Surrogate-model predictions

formula & space group & system & method & result \\
\hline
bulk 2H-MoS2 & - & O_S-Se_S complex & surrogate HSE06 & binding energy (positive if they attract) (O_S(0) + Se_S(0) → O_S–Se_S(0)) 0.01 eV \\
Si-I & - & one N atom in an interstitial position and interstitial Fe side by side & ML-HSE06 & binding energy (positive if they attract) (between neutral defects) 1.46 eV \\
quartz (SiO2) & P3221 & F substituting for O paired with a single Te atom replacing O at nearest-neighbour distance & ML-predicted HSE06 & defect-pair binding energy for F_O(+1) + Te_O(+2) → F_O–Te_O(+3) -0.76 eV \\
bixbyite In2O3 & - & Be_In-Mn_i complex & ML-estimated HSE06 & binding energy of the pair in charge state +3 2.42 eV \\
wurtzite GaN & P63mc & substitutional Re on the Ga sublattice paired with S at a N site & ML-estimated HSE06 & binding energy with the Fermi level at the conduction band's bottom 0.99 eV \\
monoclinic ZrO2 & - & Sn_Zr-Y_Zr pair & estimated HSE06 & binding energy for Sn_Zr(+1) + Y_Zr(0) → Sn_Zr–Y_Zr(+1) 0.33 eV \\
monoclinic HfO2 & - & As occupying one Hf site in the first coordination shell of the K_i defect & ML-estimated HSE06 & complex binding energy for total charge -2 1.53 eV \\
4H-SiC & - & Co on C's site next to Sr on Si's site & surrogate HSE06 & binding energy (positive if they attract) (Co_C(+1) + Sr_Si(0) → Co_C–Sr_Si(+1)) 2.84 eV \\